Estimated by a model fitted to DFT

compound & method & ideal work of separation (W_sep) [J/m²] \\
\hline
cubic GeTe(110)/orthorhombic InOF(101) & ML-estimated r2SCAN+rVV10 & 0.64 \\